At the ML-r²SCAN level, Fr5Ta2Nb3O10F10 (space group C2/m) shows a shear modulus of 26.0 GPa.

According to ML-r²SCAN, Y2Mo7B10 (space group Pm) has a shear modulus of 180 GPa.

At the ML-PBEsol level, Ca2CoC4 (space group Ibam) shows a shear modulus of 43.1 GPa.

According to ML-r²SCAN, AlAsTe3 (space group P-31m) has a shear modulus of 11.6 GPa.

According to ML-r2SCAN+U, Ac2CrSbO7 (space group Imma) has a shear modulus of 90 GPa.

At the ML-r2SCAN+rVV10 level, Ba10Bi4O3 (space group I4/mmm) shows a shear modulus of 20.4 GPa.

At the ML-r²SCAN level, BaRhP (space group Cmce) shows a shear modulus of 29.5 GPa.

At the ML-r²SCAN level, Ba15CaO4F24 (space group Cm) shows a shear modulus of 20.8 GPa.

At the ML-r2SCAN+U level, AgMnV3O10 (space group P42nm) shows a shear modulus of 38.6 GPa.

According to ML-r2SCAN+U, Bi2MgMnO6 (space group P21/c) has a shear modulus of 75 GPa.

At the ML-r²SCAN level, CaSnSb2S6 (space group R3) shows a shear modulus of 11.6 GPa.

According to ML-r²SCAN, Fe3NiAgPd5 (space group P4/mmm) has a shear modulus of 61 GPa.